Approximate values from a learned model for possibly hypothetical materials (not first-principles results).

melilite-type Nd2Be2SiO7; ML-hybrid DFT (HSE06); electronic dielectric constant 3.3
K3AuO2 in R-3c, No. 167; ML-DFT (r2SCAN); r2SCAN high-frequency relative permittivity 3.2
Li2V2O7 in C2/m, No. 12; ML-HSE06, on the structure from r2SCAN+U; electronic dielectric constant 3.5
Na2BaHf(PO4)2(SO4) in Cc; ML-PBE0; electronic dielectric constant 2.5